formula  method  remark  VBM of the film relative to the substrate [eV]
Xe(100) (Fm-3m) on a BaZrSe3(100) (Pm-3m) substrate  ML-r²SCAN+rVV10 with HSE06 band edges  -  -3.14
BaTi2O5(10-1) (C2) on a Dy2O3(110) (Ia-3) substrate  ML-r²SCAN+rVV10 with HSE06 band edges  4f levels left out  0.36
ZnTe(110) (F-43m) on a SnTe(111) (Fm-3m) substrate  ML-r²SCAN+rVV10 with HSE06 band edges  -  -1.03
Gd2Ti2O7(100) (Fd-3m) on a Ba2ZnN2(001) (I4/mmm) substrate  ML-r²SCAN+rVV10 with HSE06 band edges  4f levels left out  -2.98
KCl(100) (Fm-3m) on a BaTiO3(100) (P4mm) substrate  ML-r²SCAN+rVV10 with HSE06 band edges  -  -0.36
F-43m ScPdSb(100) on P21 Te2O5(001)  ML-r²SCAN+rVV10 with HSE06 band edges  -  3.12
MgI2(0001) (P-3m1) on a Cu2ZnGeSe4(101) (I-42m) substrate  ML-r²SCAN+rVV10 with HSE06 band edges  -  -1.30
BaSnF6(01-12) (R-3) on a CdSe(100) (F-43m) substrate  ML-r²SCAN+rVV10 with HSE06 band edges  -  -5.30
Li2CeN2(0001) (P-3m1) on a Bi2GeO5(110) (Cmc21) substrate  ML-r²SCAN+rVV10 with HSE06 band edges  -  2.11
Nb2O5(100) (C2/c) on a Si(110) (Fd-3m) substrate  ML-r²SCAN+rVV10 with HSE06 band edges  -  -3.16
SrGa4O7(100) (C2/c) on a MgSe2(110) (Pa-3) substrate  ML-r²SCAN+rVV10 with HSE06 band edges  -  -1.93
I4/mmm Sr4P2O(001) on F-43m GaAs(100), fit 3  ML-r²SCAN+rVV10 with HSE06 band edges  -  -0.62
KF(100) (Fm-3m) on an InN(11-20) (P63mc) substrate, coincidence cell 3  ML-r²SCAN+rVV10 with HSE06 band edges  -  -4.50
Ba2OTe(001) (P4/nmm) on a Li2Se(110) (Fm-3m) substrate  ML-r²SCAN+rVV10 with HSE06 band edges  -  0.61
P63/mmc MoS2(0001) on F-43m CdTe(100)  ML-r²SCAN+rVV10 with HSE06 band edges  -  -0.64
Si3Ge(112) (P-4m2) [diamond structure (110)] on a KBr(100) (Fm-3m) substrate, coincidence cell 2  ML-r²SCAN+rVV10 with HSE06 band edges  -  2.40